Machine-learning estimates, not calculations

According to ML-estimated HSE06, the La_{Hf}–F_{i} complex in monoclinic hafnium(IV) oxide has an association energy for neutral defects (positive means attraction) of 1.79 eV. According to ML-HSE06, the Fe_{Si}–C_{i} complex in 4H-carborundum has an association energy for (Fe_{Si}–C_{i})^-2 from Fe_{Si}^-1 + C_{i}^-1 (positive means attraction) of 1.38 eV. According to ML-HSE06, the As_{N}–Ti_{Ga} complex in hexagonal gallium mononitride has an association energy for Fermi energy at mid-gap (positive means attraction) of 0.18 eV. According to ML-HSE06, interstitial Li next to interstitial Li in diamond cubic Si [Fd-3m] has an association energy for (Li_{i}–Li_{i})^0 from Li_{i}^+1 + Li_{i}^+1 + 2 e⁻ (positive means attraction) of -0.03 eV. According to estimated HSE06, Be on Zr's site next to P on O's site in monoclinic ZrO2 [P21/c] has an association energy for Fermi energy at the conduction band edge (positive means attraction) of 0.42 eV.